# Machine-learning estimates for possibly hypothetical materials (not simulated directly)

With ML-r2SCAN+rVV10, we obtain for trigonal Ti2Pt2S3O15 in No. 147 an estimated band-gap energy of 1.19 eV.